Estimated by a model fitted to DFT

We ran ML-predicted r2SCAN+rVV10 on Im-3m W(100) on Pm-3m LaPb3(100) and found that its ideal work of separation (W_sep) is 2.8 J/m2. When Pt₂Ge₃(100) on a PtAs₂(110) substrate is calculated with ML-predicted r2SCAN+rVV10 (remark: this method failed a lab check: work of separation), the ideal work of separation (W_sep) is 2.2 J/m2. When YTaO₄(010) on a rhombohedral InSe(0001) substrate is calculated with ML-predicted r2SCAN+rVV10, the ideal work of separation (W_sep) is 0.3 J/m2. We ran ML-predicted r2SCAN+rVV10 on CdAs₂O₆(10-10) on a ZnF₂(100) substrate and found that its ideal work of separation (W_sep) is 0.2 J/m2. When Pm-3m VIr3(110) on Fm-3m TaC(100) is calculated with ML-predicted r2SCAN+rVV10, the ideal work of separation (W_sep) is 3.6 J/m2. When TbN(100) on a SiO₂(001) [P4₁2₁2] substrate is calculated with ML-predicted r2SCAN+rVV10, the ideal work of separation (W_sep) is 2.9 J/m2. When C2/m Ni3Sn4(001) on P21/c Ca3WO6(10-1) is calculated with ML-predicted r2SCAN+rVV10 (remark: this method failed a lab check: work of separation), the ideal work of separation (W_sep) is 1 J/m2. When TiRu(110) on a hexagonal BN(0001) substrate is calculated with ML-predicted r2SCAN+rVV10 (remark: this method failed a lab check: work of separation), the ideal work of separation (W_sep) is 1.1 J/m2. When P63/mcm Ti5Si3(0001) on Fm-3m PbS(111) is calculated with ML-predicted r2SCAN+rVV10 (remark: this method failed a lab check: work of separation), the ideal work of separation (W_sep) is 2.4 J/m2. When NiB(010) on a Th(111) substrate is calculated with ML-predicted r2SCAN+rVV10, the ideal work of separation (W_sep) is 3.5 J/m2. We ran ML-predicted r2SCAN+rVV10 on NbP(001) on a VIr₃(100) substrate and found that its ideal work of separation (W_sep) is 5.2 J/m2. We ran ML-predicted r2SCAN+rVV10 on Bi₂S₃(100) on a Li₃Sb(110) substrate and found that its ideal work of separation (W_sep) is 0.6 J/m2. When PdSi(101) on a Mo(100) substrate is calculated with ML-predicted r2SCAN+rVV10, the ideal work of separation (W_sep) is 4 J/m2. We ran ML-predicted r2SCAN+rVV10 on Li₂ZrF₆(10-10) on a SrCaGe(100) substrate and found that its ideal work of separation (W_sep) is 0.5 J/m2. We ran ML-predicted r2SCAN+rVV10 on TiAl₃(101) on a V(110) substrate and found that its ideal work of separation (W_sep) is 3.8 J/m2. When DyCl₃(010) on a ZnTe(111)B substrate is calculated with ML-predicted r2SCAN+rVV10, the ideal work of separation (W_sep) is 0.2 J/m2. We ran ML-predicted r2SCAN+rVV10 on PdGe(111) on a MgAg(100) substrate and found that its ideal work of separation (W_sep) is 2.3 J/m2. We ran ML-predicted r2SCAN+rVV10 on NbSe₃(001) on a BaTe₂(112) substrate (remark: this method failed a lab check: work of separation) and found that its ideal work of separation (W_sep) is 0.6 J/m2. When CuAl(001) on an As₂S₃(010) substrate is calculated with ML-predicted r2SCAN+rVV10 (remark: this method failed a lab check: work of separation), the ideal work of separation (W_sep) is 1.1 J/m2. We ran ML-predicted r2SCAN+rVV10 on FeNi₃(110) on a Ca₂SiO₄(100) substrate (remark: this method failed a lab check: work of separation) and found that its ideal work of separation (W_sep) is 1.4 J/m2. We ran ML-predicted r2SCAN+rVV10 on Bi(0001) on Mo-ended Mo3Si(001) (A15 structure) (remark: this method has passed no lab check, and failed one on pairs that react) and found that its separation work is 2 J/m2. When TaP(103) on a PbTi₃O₇(001) substrate is calculated with ML-predicted r2SCAN+rVV10 (remark: this method failed a lab check: work of separation), the ideal work of separation (W_sep) is 1.1 J/m2. When SrPd₂(100) on a ScS(100) substrate is calculated with ML-predicted r2SCAN+rVV10, the ideal work of separation (W_sep) is 1.5 J/m2. When ZrTe(11-20) on an InS(010) substrate is calculated with ML-predicted r2SCAN+rVV10 (remark: this method failed a lab check: work of separation), the ideal work of separation (W_sep) is 1.4 J/m2. We ran ML-predicted r2SCAN+rVV10 on TmIn₃(100) on an AgInSe₂(101) substrate (remark: this method failed a lab check: work of separation) and found that its ideal work of separation (W_sep) is 1.4 J/m2. When Ba₃SnO(100) on a NbRu(111) substrate is calculated with ML-predicted r2SCAN+rVV10, the ideal work of separation (W_sep) is 2.5 J/m2. When Ge(111) on a MgAl₂C₂(0001) substrate is calculated with ML-predicted r2SCAN+rVV10, the ideal work of separation (W_sep) is 1.5 J/m2. When TbMg(100) on a Bi(0001) substrate is calculated with ML-predicted r2SCAN+rVV10, the ideal work of separation (W_sep) is 1.8 J/m2. When Nb₂C(100) on a KCl(100) substrate is calculated with ML-predicted r2SCAN+rVV10 (remark: this method failed a lab check: work of separation), the ideal work of separation (W_sep) is 0.6 J/m2. We ran ML-predicted r2SCAN+rVV10 on ZnGeP₂(110) on a MgO(100) substrate and found that its ideal work of separation (W_sep) is 0.4 J/m2. When P63/mmc Mg(10-10) on Pm-3m LuPd(100) is calculated with ML-predicted r2SCAN+rVV10, the ideal work of separation (W_sep) is 2.3 J/m2. We ran ML-predicted r2SCAN+rVV10 on Yb(111) on a SrPo(100) substrate (remark: this method failed a lab check: work of separation) and found that its ideal work of separation (W_sep) is 0.8 J/m2.